- Ti5SiIn2 (space group I4/mcm), neutral Ti vacancy, Ti-rich: ML-PBEsol defect formation enthalpy ΔHf 1.82 eV
- Zr2Nb2O9 (space group No. 5), neutral missing oxygen atom, O-rich: ML-r2SCAN+rVV10 defect formation enthalpy ΔHf 5.37 eV
- Zn4Sc7ZrB8 (space group No. 14), neutral missing boron atom, B-rich: ML-r2SCAN defect formation enthalpy ΔHf 2.41 eV
- RhRu2SnInSc7Cs (space group No. 139), neutral missing tin atom, Sn-rich: ML-r2SCAN defect formation enthalpy ΔHf 3.36 eV
- Bi3GdCs4Te3S7 (space group No. 2), neutral missing sulfur atom, S-rich: ML-HSE06 defect formation enthalpy ΔHf 1.17 eV
- BeZr2N (space group No. 63), neutral missing nitrogen atom, N-rich: ML-r2SCAN defect formation enthalpy ΔHf 4.27 eV
- MnRh3 (space group Pm-3m), neutral Mn vacancy, Mn-rich: ML-r2SCAN defect formation enthalpy ΔHf 2.89 eV
- Mg36Bi12N11 (space group P4/mmm), neutral N vacancy, N-rich: ML-r2SCAN defect formation enthalpy ΔHf 2.55 eV